Surrogate-model predictions

Formula & Method & Remark & Work of separation [J/m²] \\
\hline
Ta-terminated tungsten carbide-structured TaN (10−12) with a Zr (0001) overlayer & estimated r²SCAN+rVV10 & this method has passed no lab check, and failed one on pairs that react & 3.9 \\
P2$_{1}$3 CoSi (100) on a P-6m2 MoP (10-10) substrate & estimated r²SCAN+rVV10 & - & 3 \\